# Surrogate-model predictions for possibly hypothetical materials (not calculations)

Task: estimate the ML-r2SCAN result for NaLi2PO4 [P-43n] (temperature: 300).
Answer: mean lattice thermal conductivity with one isotope of each element at 300 K by the Boltzmann equation in r2SCAN 5.2 W/(m K)

Q: What does ML-r2SCAN give for Al2CO [I-42d] (temperature: 300 K)?
A: The isotopically pure lattice thermal conductivity is 41 W/(m K).

Q: What does ML-r2SCAN+rVV10 give for CdHoCsS3 [Cmcm] (temperature: 300 K)?
A: The isotopically pure lattice thermal conductivity is 1.79 W/(m K).

Task: estimate the ML-r2SCAN+rVV10 result for Zn2AlCr3Te8 [R-3m] (at 300 K).
Answer: isotopically pure lattice thermal conductivity 8.8 W/(m K)